Crystal & Theory & Remark & Volumetric mass density [g/cm3] \\
\hline
glassy La0.53Ba0.25Zr0.12Sr0.1Ox & ML-r²SCAN+rVV10 & a learned potential made the glass & 5.7 \\
glassy Hf0.72Ga0.22Ba0.06Ox & ML-r²SCAN+rVV10 & a learned potential made the glass & 8.3 \\
melt-quenched amorphous Co0.63B0.3Cr0.07 & ML-DFT-r2SCAN & a learned potential made the glass & 7.9 \\
glassy Ti0.62Zr0.32Sr0.06Ox & ML-r²SCAN+rVV10 & a learned potential made the glass & 4.5 \\
glassy Zn0.66Ga0.14In0.11Al0.09Ox & ML-r²SCAN+rVV10 & a learned potential made the glass & 5.4 \\
melt-quenched amorphous Ni0.58P0.24Cr0.18 & ML-DFT-r2SCAN & a learned potential made the glass & 7.4 \\
glassy silicon calcium oxynitride (Si0.56Ca0.44O0.716N0.563) & ML-r²SCAN+rVV10 & a learned potential made the glass & 2.9 \\
amorphous Ti45Ta36Zr19 oxide & ML-r²SCAN+rVV10 & a learned potential made the glass & 5.8 \\
amorphous Bi25Ge8Te67 & ML-r²SCAN+rVV10 & a learned potential made the glass & 6.1 \\
glassy Ba0.76Ti0.24Ox & ML-r²SCAN+rVV10 & a learned potential made the glass & 5.2 \\
glassy Al0.46Ge0.43Si0.07Ga0.04Ox & ML-r²SCAN+rVV10 & a learned potential made the glass & 3.7 \\
amorphous Mo65Al17Ni9Zr9 & ML-DFT-r2SCAN & a learned potential made the glass & 8.4 \\
melt-quenched amorphous Co0.62P0.28Mg0.1 & ML-DFT-r2SCAN & a learned potential made the glass & 6.8 \\
glassy B0.39Si0.31Al0.2Ti0.1Ox & ML-r²SCAN+rVV10 & a learned potential made the glass & 2.3 \\
glassy silicon strontium aluminum oxynitride (Si0.64Sr0.27Al0.09O0.28N0.937) & ML-r²SCAN+rVV10 & a learned potential made the glass & 3.5 \\
glassy aluminum scandium oxynitride (Al0.93Sc0.07O0.475N0.683) & ML-r²SCAN+rVV10 & a learned potential made the glass & 3.1 \\
melt-quenched amorphous Al0.53Ni0.35Ta0.12 & ML-DFT-r2SCAN & a learned potential made the glass & 6.9 \\
glassy Se0.64Ge0.3P0.06 & ML-r²SCAN+rVV10 & a learned potential made the glass & 4.1 \\
amorphous Si88B12 oxynitride with 24% N & ML-r²SCAN+rVV10 & a learned potential made the glass & 2.4 \\
glassy niobium scandium oxynitride (Nb0.85Sc0.15O2.178N0.115) & ML-r²SCAN+rVV10 & a learned potential made the glass & 4.4 \\
glassy HfGeOx (Hf:Ge = 68:32) & ML-r²SCAN+rVV10 & a learned potential made the glass & 7.7 \\
glassy Te0.45Se0.26Ge0.17Sb0.12 & ML-r²SCAN+rVV10 & a learned potential made the glass & 5.2 \\
amorphous Si31Ni30La20Ba19 oxide & ML-r²SCAN+rVV10 & a learned potential made the glass & 4.8 \\
melt-quenched amorphous Mo0.84B0.1Sr0.06 & ML-DFT-r2SCAN & a learned potential made the glass & 8.9 \\